Predictions of a model fitted to DFT for possibly hypothetical materials

When ScI3 [C2/m] is calculated with ML-r2SCAN and r2SCAN+rVV10, the Δn is 0.217.
When TeCrAs$_{2}$O$_{7}$ [C2, monoclinic] is calculated with ML-HSE06, on the structure from r2SCAN+U, of the electrons alone, at long wavelengths, the Δn is 0.158.
When potassium hexafluoropalladate(IV) (K$_{2}$PdF$_{6}$) [P4$_{2}$/mnm, tetragonal] is calculated with ML-HSE, the Δn is 0.019.
We ran ML-HSE on Co$_{2}$Sr$_{3}$O$_{5}$I$_{2}$ [Imm2, orthorhombic] and found that its Δn is 0.259.
We ran ML-r²SCAN on ScCuTeSe [Cc, monoclinic] and found that its Δn is 0.130.
We ran ML-r2SCAN, of the electrons alone, at long wavelengths on K$_{3}$Sb$_{2}$Br$_{9}$ [Pnma, orthorhombic] and found that its Δn is 0.060.
When Ge$_{2}$ON$_{2}$ [P$\bar{1}$, triclinic] is calculated with ML-r2SCAN, of the electrons alone, at long wavelengths, the Δn is 0.125.
When K13BaMg3As6P [P-1] is calculated with ML-HSE, the Δn is 0.122.
When MoBaS$_{3}$ [Cc, monoclinic] is calculated with ML-HSE, the Δn is 0.844.
When Be$_{8}$Li$_{3}$KF$_{20}$ [C2, monoclinic] is calculated with ML-r2SCAN0, of the electrons alone, at long wavelengths, the Δn is 0.002.
We ran ML-HSE on NbS$_{4}$Br$_{2}$O$_{17}$ [P1, triclinic] and found that its Δn is 0.402.
When Cu(SiH3)2I [C2/c] is calculated with ML-HSE, the Δn is 0.203.